Surrogate-model predictions for materials that may not exist (not first-principles results):

crystalline OsTa on amorphous ZrO2 with 7 O/nm² between them by ML-DFT (r2SCAN) (remark: a learned potential made the glass) => work of adhesion Wad for rigid separation 3.09 J/m²
largely disordered PtSc on amorphous ZrO2 by ML-DFT (r2SCAN) (remark: a learned potential made the glass) => work of adhesion Wad for rigid separation 4.32 J/m²
a-HfO2/NbY interface, with 7 interfacial O atoms per nm² by ML-DFT (r2SCAN) (remark: a learned potential made the glass) => work of adhesion Wad for rigid separation 3.40 J/m²
a-HfO2/crystalline Cr3Nb interface by ML-DFT (r2SCAN) (remark: a learned potential made the glass) => work of adhesion Wad for rigid separation 3.26 J/m²
a-ZrO2/Ni3Tc interface by ML-DFT (r2SCAN) (remark: a learned potential made the glass) => work of adhesion Wad for rigid separation 2.00 J/m²
WRe on amorphous HfO2 by ML-DFT (r2SCAN) (remark: a learned potential made the glass) => work of adhesion Wad for rigid separation 2.96 J/m²
crystalline HfMoC2 on amorphous HfO2 by ML-DFT (r2SCAN) (remark: a learned potential made the glass) => work of adhesion Wad for rigid separation 1.99 J/m²
a-ZrO2/crystalline V3Hf interface, with 4.5 interfacial O atoms per nm² by ML-DFT (r2SCAN) (remark: a learned potential made the glass) => work of adhesion Wad for rigid separation 3.72 J/m²
a-HfO2/crystalline Nb3TiN4 interface, with 4.5 interfacial O atoms per nm² by ML-DFT (r2SCAN) (remark: a learned potential made the glass) => work of adhesion Wad for rigid separation 4.40 J/m²
TiRu on amorphous SiO2 by ML-DFT (r2SCAN) (remark: a learned potential made the glass) => work of adhesion Wad for rigid separation 2.25 J/m²
a-Al2O3/Ta3Al interface by ML-DFT (r2SCAN) (remark: a learned potential made the glass) => work of adhesion Wad for rigid separation 2.21 J/m²
crystalline W3Ag on amorphous ZrO2 by ML-DFT (r2SCAN) (remark: a learned potential made the glass) => work of adhesion Wad for rigid separation 2.65 J/m²